Surrogate-model predictions

TiO2 (P42/mnm), Mo migration by the interstitial mechanism, rutile, charge +6
functional: ML-r2SCAN
migration barrier: 1.26 eV

GaAs (F-43m), F migration by the interstitial mechanism, zinc-blende, charge +1
functional: ML-predicted r2SCAN
migration barrier: 1.33 eV

HfO2 (P21/c), N migration by the interstitial mechanism, monoclinic, charge -1
functional: ML-r2SCAN
migration barrier: 1.91 eV

SiC (P63mc), P migration by the interstitial mechanism, 4H, charge 0
functional: ML-predicted r2SCAN
migration barrier: 1.61 eV

CdTe (F4̄3m, #216), helium hopping between interstitial positions, zinc-blende, q=0
functional: ML-predicted r2SCAN
migration barrier: 0.59 eV

LiTaO₃ (R3c, #161), germanium hopping between interstitial positions, rhombohedral, q=+4
functional: estimated r2SCAN
migration barrier: 2.57 eV

GaP (F-43m), N migration by the vacancy mechanism, zinc-blende, on P's site, paired with a vacancy of P, charge +1
functional: surrogate r2SCAN
migration barrier: 2.76 eV

ZnSe (F4̄3m, #216), vacancy-assisted diffusion of substitutional fluorine on selenium sites, zinc-blende, q=+1
functional: ML-estimated r2SCAN
migration barrier: 2.23 eV

ZrO₂ (P4₂/nmc, #137), tantalum hopping between interstitial positions, tetragonal, q=+2
functional: surrogate HSE06
migration barrier: 2.06 eV

In₂O₃ (Ia3̄, #206), nitrogen hopping between interstitial positions, bixbyite, q=-1
functional: ML-estimated r2SCAN
migration barrier: 1.73 eV

Al₂O₃ (C2/m, #12), vacancy-assisted diffusion of substitutional arsenic on oxygen sites, θ-phase, q=-1
functional: ML-r2SCAN
migration barrier: 4.12 eV